Machine-learning estimates, not calculations

1. trigonal calcium iodide (0001) with a tetragonal Hf2Ge(112) overlayer: ML-predicted r2SCAN+rVV10 (remark: this method failed a lab check: work of separation) interface separation energy 0.32 J m⁻²
2. Im-3m W(110) on R-3c Al6Ge5(10-11): ML-predicted r2SCAN+rVV10 (remark: this method failed a lab check: work of separation) interface separation energy 3.35 J m⁻²
3. P6/mmm SrAg5(10-10) on I4/mmm MoSi2(001): ML-predicted r2SCAN+rVV10 interface separation energy 2.06 J m⁻²
4. tetragonal silver indium sulfide (101) with a cubic nickel monoaluminide (111) overlayer: ML-predicted r2SCAN+rVV10 (remark: this method failed a lab check: work of separation) interface separation energy 1.68 J m⁻²
5. P-6m2 WC(11-20) on Pbca HfO2(011): ML-predicted r2SCAN+rVV10 (remark: this method failed a lab check: work of separation) interface separation energy 2.38 J m⁻²
6. cubic rubidium selenide (110) with a tetragonal pentatungsten trisilicide (110) overlayer: ML-predicted r2SCAN+rVV10 (remark: this method failed a lab check: work of separation) interface separation energy 1.01 J m⁻²
7. rhombohedral aluminum fluoride (10-14) with a tungsten(110) [Im-3m] overlayer: ML-predicted r2SCAN+rVV10 (remark: this method failed a lab check: work of separation) interface separation energy 0.82 J m⁻²
8. P6/mmm LaGa2(10-12) on Cmc21 BaZnF4(010): ML-predicted r2SCAN+rVV10 (remark: this method failed a lab check: work of separation) interface separation energy 0.73 J m⁻²